Machine-learning estimates, not calculations

compound, space group, case, method, result
monoclinic HfO2, -, As in place of one O atom paired with a Li_i interstitial, surrogate HSE06, complex binding energy with E_F at mid-gap 0.53 eV
wurtzite GaN, P63mc, substitutional Ta on the Ga site immediately neighbouring Mn occupying one Ga site, estimated HSE06, binding energy (positive if they attract) (between neutral defects) 2.26 eV